Q: What does an ML model of the study of adsorption in HSE06 (starting from r2SCAN's structures) give for the (001) surface of Ti2MoBi in P4/mmm?
A: The E_ad of N using HSE06 is -2.36 eV.

Task: estimate the ML model of the study of adsorption in HSE06 (starting from r2SCAN's structures) result for the Pt3S (110) surface in Cmcm, orthorhombic.
Answer: energy of adsorption of CO from the Heyd–Scuseria–Ernzerhof (HSE06) functional -1.72 eV

Q: What does ML-RPBE give for the Zr10Hf2C5N5 (101) surface in Imm2, orthorhombic?
A: The ΔE_NH2* (RPBE) is -1.13 eV.

Task: estimate the ML-RPBE result for the In2NbTa3C2 (0001) surface in P3m1, trigonal.
Answer: RPBE ΔE_ads(*O) -2.46 eV

Q: What does ML-r2SCAN give for the Fe2NiO4 (410) surface in Pnma, orthorhombic?
A: The DFT-r2SCAN adsorption energy of atomic hydrogen is -1.35 eV.

Q: What does an ML model of the study of adsorption in HSE06+D4 (starting from r2SCAN's structures) give for the SnSe2 (100) surface in Fd-3m, cubic?
A: The adsorption energy E_ads of CO calculated using HSE06 with the D4 dispersion correction is -0.43 eV.

Q: What does ML-RPBE give for the Al2GaPdLa (101) surface in Imm2, orthorhombic?
A: The RPBE ΔE_ads(*N) is -1.03 eV.

Task: estimate the ML-r2SCAN result for the (31-1) surface of Sc2Ti2N3 in C2/m.
Answer: DFT-r2SCAN adsorption energy of atomic hydrogen -1.00 eV